Crystal  Space group  Functional  450 nm reflectance [%]
Au3InSr2Sb4  #115  ML-r2SCAN+rVV10  51.1
Sr2Zn4Al5  Fmmm  ML-r²SCAN  65.2
Zn2Cu6Ca3  #229  ML-r²SCAN  54.3
AlSc2Ba  #63  ML-r²SCAN  48.0
VTa3U4C8  #8  ML-r²SCAN  43.1
SeAu11Cu  #12  ML-r²SCAN  52.0
Ga4CaPt  #11  ML-r²SCAN  61.5
Rh2Mg3Ge2  #166  ML-r²SCAN  45.9